Learned estimates of DFT results for known or invented materials:

Formula, Symmetry, Case, Method, Remark, Result
BaTh₃Co₈Si₈, "P2₁, monoclinic", -, ML-DFT-PBEsol, -, predicted band gap 0.00 eV
BaB₂O₄, "Cccm, orthorhombic", -, ML-r2SCAN+rVV10, -, predicted band gap 5.39 eV
TaNb₆SiC₂, "P4/mmm, tetragonal", "Ta/Nb site exchange, charge: 0", ML-DFT-r2SCAN, -, energy to exchange two nearby atoms -0.24 eV
NaTa₀.₅Nb₀.₅O₃/Ba₀.₅Pb₀.₅TiO₃ on a (001) GdScO₃ substrate, -, -, an ML model of a dielectric-dependent hybrid+SOC, this method failed a lab check, hole barrier from the first layer into the second -0.91 eV
Bi(0001) on Sc2Si2O7(111) (thortveitite structure), -, -, ML-r2SCAN+rVV10, this method failed a lab check, work of separation 0.30 J/m²
NaMg4As3, R-3m, "(01-18) surface, from the bulk band edges", ML-DFT-HSE06, -, ionization potential 4.44 eV
Na₂BaSi₂O₆, "P2₁, monoclinic", chlorine incorporated on the oxygen sublattice (Cl_O), ML-r2SCAN+rVV10 with HSE06 band edges, further charges may be stable, transition level above valence band (+1/0) 4.77 eV
In(101) on HfGeO4(001) (scheelite structure), -, -, ML-r2SCAN+rVV10 with HSE06 band edges, -, electron barrier 1.41 eV